Output of a DFT surrogate for real and hypothetical materials (not calculations).

ML-HSE06 hybrid DFT predicts that monoclinic cesium sodium aluminum oxide CsNa2AlO3 (C2/m, monoclinic) has an estimated bandgap energy of 4.74 eV. ML-HSE06 hybrid DFT predicts that triclinic Si13H8Br4N2 (P-1, triclinic) has an estimated bandgap energy of 2.42 eV. ML-HSE06 hybrid DFT gives triclinic Se15H14F2O3Te (P-1, triclinic) an estimated bandgap energy of 2.14 eV. ML-HSE06 hybrid DFT predicts that monoclinic tin niobium selenide SnNb2Se4 (C2/m, monoclinic) has an estimated bandgap energy of 0.00 eV. ML-HSE06 hybrid DFT predicts that trigonal CaMn(PO4)2 (P-3, trigonal) has an estimated bandgap energy of 3.40 eV. ML-GW (G₀W₀@r2SCAN) gives monoclinic gallium vanadium oxide GaV3O8 (Cm, monoclinic) an estimated bandgap energy of 0.96 eV. ML-HSE06 hybrid DFT gives tetragonal Li4O(NO3)2 (P-4n2, tetragonal) an estimated bandgap energy of 4.42 eV. ML-HSE06 hybrid DFT gives trigonal thallium iridium fluoride Tl2IrF6 (P-3m1, trigonal) an estimated bandgap energy of 1.94 eV. ML-HSE06 hybrid DFT predicts that tetragonal NaLaPH (P4/nmm, tetragonal) has an estimated bandgap energy of 1.09 eV. ML-DD-RSH-CAM with spin-orbit coupling predicts that orthorhombic CsLiAgSeCl (Cmc21, orthorhombic) has an estimated bandgap energy of 3.11 eV. ML-HSE06 hybrid DFT gives vaterite-type DyBO3 (C2/c, monoclinic) (remark: 4f levels left out) an estimated bandgap energy of 7.34 eV. ML-HSE06 hybrid DFT gives YSc17Ir6O36 (P1) an estimated bandgap energy of 3.87 eV.